Machine-learning estimates, not calculations

## rutile SnO2, Mg-on-Sn substitution adjacent to Mg occupying one Sn site
surrogate HSE06 results
binding energy (positive if they attract) (Fermi level at mid-gap): 0.61 eV

## beta-Ga2O3, N interstitial beside La replacing a Ga atom
ML-HSE06 results
complex binding energy with E_F at the conduction band's bottom: 0.36 eV

## rutile TiO2 (P42/mnm), interstitial K beside Al substituting for Ti
ML-HSE06 results
binding energy of the complex formed via Al_Ti(-1) + K_i(+1) → Al_Ti–K_i(0): 0.19 eV

## zinc-blende InP, W_In-V_P pair
surrogate HSE06 results
binding energy for E_F pinned at the valence band's top: -0.84 eV

## theta-Al2O3, complex of an extra N atom between lattice sites and C at a site normally held by O at nearest-neighbour separation
ML-predicted HSE06 results
binding energy of the pair in charge state +3: 3.8 eV

## orthorhombic Si2N2O, empty N lattice site with Fe on the Si sublattice as its nearest neighbour
ML-estimated HSE06 results
energy lowering upon pairing, Fe_Si(-2) + v_N(-1) → Fe_Si–v_N(-3): 0.03 eV

## 3C-SiC (F-43m), Na on Si's site next to S on Si's site
ML-predicted HSE06 results
equilibrium binding energy at the conduction band's bottom: 1.95 eV

## c-Si, substitutional Sn on the Si site and the Mn interstitial on neighbouring sites
estimated HSE06 results
binding energy (positive if they attract) (Sn_Si(0) + Mn_i(+1) → Sn_Si–Mn_i(+1)): 0.17 eV